Estimated by a model fitted to DFT

* I-42d CuInS2 (110)/Pm-3m LaAlO3 (110) interface: ML-predicted r²SCAN+rVV10 work of separation 1.3 J/m²
* Ca-terminated CaSnO3 (010) (orthorhombic perovskite type)–Au (001) interface: ML-predicted r²SCAN+rVV10 (remark: this method failed a lab check: a work of adhesion's change between two substrates) work of separation 0.89 J/m²
* P63/mmc Be (0001)/Fm-3m LaS (100) interface: ML-predicted r²SCAN+rVV10 work of separation 1.79 J/m²
* P4/mmm TiAl (001)/R32 Ni3Se2 (11-20) interface: ML-predicted r²SCAN+rVV10 work of separation 4.27 J/m²
* Fm-3m Pt (111)/P4/mmm MnGa (001) interface: ML-predicted r²SCAN+rVV10 work of separation 5.26 J/m²
* P21/c Pd7Se2 (10-1)/Pmmn Cu3Sn (001) interface: ML-predicted r²SCAN+rVV10 work of separation 2.54 J/m²
* I-42d CuAlS2(101) on Ibam SiS2(010): ML-predicted r²SCAN+rVV10 work of separation 0.35 J/m²
* I4/mcm Fe2B (101)/P21/c BaO2H2 (001) interface: ML-predicted r²SCAN+rVV10 (remark: this method failed a lab check: work of separation) work of separation 0.94 J/m²
* Pm-3m CoAl (110)/P213 ZrOS (110) interface: ML-predicted r²SCAN+rVV10 (remark: this method failed a lab check: work of separation) work of separation 1.67 J/m²
* P-3m1 SrMg2N2 (0001)/C2/m BaBiO3 (001) interface: ML-predicted r²SCAN+rVV10 work of separation 1.3 J/m²
* P-4m2 HgCdTe2 (112) [zincblende (110)]/R-3m RbHoSe2 (10-14) interface: ML-predicted r²SCAN+rVV10 work of separation 0.37 J/m²
* Pm-3m ScRh3 (111)/Fm-3m KI (110) interface: ML-predicted r²SCAN+rVV10 (remark: this method failed a lab check: work of separation) work of separation 0.75 J/m²